Machine-learning estimates, not calculations

IGZO (P2/m), substitutional Fe impurity at the Ga site adjacent to a substitutional Ba impurity at the Ga site, an ordered alloy by ML-HSE06 (remark: shallow levels aren't counted) → ε(+1/0) − Ev 0.75 eV
anatase (titanium dioxide), N in an interstitial position adjacent to a substitutional W impurity at the Ti site by ML-estimated HSE06 → pairing energy (Fermi energy at the conduction band edge, positive if bound) 0.42 eV
Y3Al5O12 (Ia-3d), Ge migration by the interstitial mechanism, garnet, charge +2 by surrogate r2SCAN → migration barrier 0.81 eV
monoclinic HfO2 (P21/c), Mg on Hf's site next to interstitial Cr by estimated HSE06 → pairing energy ((Mg_Hf-Cr_i)^+1 from Mg_Hf^-2 + Cr_i^+3, positive if bound) 2.57 eV